# A fitted model's guesses for possibly hypothetical materials (not simulated directly)

## La2MoO5 [P2_1/c, monoclinic]
ML-HSE06 results
ion-clamped dielectric constant: 5.06

## Ba2RaRh2S6 [C2/m, monoclinic]
ML-HSE06 results
ion-clamped dielectric constant: 6.88

## YAgP2Se6 [P-31c, trigonal]
ML-r2SCAN results
electronic part of the relative permittivity at the r²SCAN level: 6.82

## La4O4Te3 [Amm2, orthorhombic]
ML-HSE06, on the structure from r²SCAN+rVV10 results
electronic contribution to the relative permittivity at the HSE06 level: 8.3

## C32H26O8 [P-1]
ML-r²SCAN0 results
ion-clamped dielectric constant: 2.92

## CsNaSbClF6 [Cmc2_1, orthorhombic]
ML-r2SCAN results
ion-clamped dielectric constant: 2.04

## Rb2SrThS4 [P2/m]
ML-HSE06 results
ion-clamped dielectric constant: 4.05

## Ca2NCl [R-3m, rhombohedral]
ML-r²SCAN and r²SCAN+rVV10 results
ion-clamped dielectric constant: 4.24

## BaHg3Ti4O12 [Im-3, cubic]
ML-r²SCANh results
ion-clamped dielectric constant: 6.63

## SnSeTe [P2_1/c, monoclinic]
ML-r2SCAN results
electronic part of the relative permittivity at the r²SCAN level: 8.2

## K5La4Si4O16F [I-4]
ML-r2SCAN results
ion-clamped dielectric constant: 3.11

## Zn3Mn9O16 [P-4m2, tetragonal]
ML-HSE06 results
ion-clamped dielectric constant: 4.60

## BiCr7Ge16O42(O2)3 [P1]
ML-r2SCAN results
electronic part of the relative permittivity at the r²SCAN level: 4.65

## BeCdGe2P4 [I-42m, tetragonal]
ML-HSE06 results
ion-clamped dielectric constant: 10.3

## TlBa2BiTi4O12 [Amm2]
ML-r2SCAN results
electronic part of the relative permittivity at the r²SCAN level: 5.41

## Co2MgTeO6 [C2/c, monoclinic]
ML-r2SCAN results
electronic part of the relative permittivity at the r²SCAN level: 4.45